Predictions of a model fitted to DFT for known or invented materials (not first-principles results):

crystal, space group, functional, result
NiSb3Os3N3, P3m1, ML-DFT-r2SCAN, plasma frequency 3.51 eV
Au7Sn12Ga4TiCa12, P-6, ML-DFT-r2SCAN, plasma frequency 2.26 eV
Li2Sc2TaZn, P4/mmm, ML-DFT-r2SCAN, plasma frequency 3.46 eV
Ba4MgAu, C2/m, ML-DFT-r2SCAN, plasma frequency 2.09 eV
W2BeZr3, Cmmm, ML-DFT-r2SCAN, plasma frequency 4.83 eV
Sn4Ir3RhLa2, P21, ML-DFT-r2SCAN, plasma frequency 3.15 eV
Pd3B2, Pbcn, ML-r2SCAN+rVV10, plasma frequency 4.40 eV
MoGaInTi12Hf, P2/c, ML-DFT-r2SCAN, plasma frequency 1.69 eV
ZrTa5CuNi8Pt3, Immm, ML-DFT-r2SCAN, plasma frequency 3.19 eV
RhAg8Co4, C2/m, ML-DFT-r2SCAN, plasma frequency 4.97 eV
ZnRhYLa, P422, ML-DFT-r2SCAN, plasma frequency 3.02 eV
SrCaGa2, Amm2, ML-DFT-r2SCAN, plasma frequency 3.35 eV
Zn5Au7Y, Imm2, ML-DFT-r2SCAN, plasma frequency 5.01 eV
CrAl6Zr4GeC8, P1, ML-DFT-r2SCAN, plasma frequency 1.88 eV
RuNi2Si3, Pmm2, ML-DFT-r2SCAN, plasma frequency 4.68 eV
Sn6V6Zr, P6/mmm, "ML-r2SCAN, from the Fermi surface", mean plasma frequency 2.15 eV
GaSc4Ag5, P4/mmm, ML-DFT-r2SCAN, plasma frequency 4.29 eV
Bi5SnCa2, Cmmm, ML-r2SCAN+rVV10, plasma frequency 6.18 eV
Pd6LaSi3, P1, ML-DFT-r2SCAN, plasma frequency 2.63 eV
Cu5PtLa6, Cmmm, ML-DFT-r2SCAN, plasma frequency 4.24 eV
Ni3MnCa3As3P, Cm, ML-DFT-r2SCAN, plasma frequency 2.35 eV
Pu3Ce3Te2S4, I4mm, ML-DFT-r2SCAN, plasma energy in r2SCAN 0.80 eV
Mo5YC6, C2/m, ML-DFT-r2SCAN, plasma energy in r2SCAN 3.13 eV
Co5Hf4Y, P4/mmm, ML-DFT-r2SCAN, plasma frequency 3.71 eV
Sc7MnSn2Pd6, R-3m, ML-DFT-r2SCAN, plasma frequency 3.41 eV
SmCo2B2, C2/c, ML-DFT-r2SCAN, plasma frequency 2.62 eV
VMoCrGe, F-43m, ML-DFT-r2SCAN, plasma frequency 1.86 eV
PdRh4Fe, Pmmm, ML-DFT-r2SCAN, plasma frequency 4.55 eV
CaBC5, Amm2, ML-DFT-r2SCAN, plasma frequency 4.37 eV
Ir4LaCaSi4, P4/mmm, ML-DFT-r2SCAN, plasma frequency 3.95 eV
ScPd2Sb, Pmm2, ML-DFT-r2SCAN, plasma frequency 3.03 eV
AgCoSrSi2, I-4m2, ML-DFT-r2SCAN, plasma frequency 3.45 eV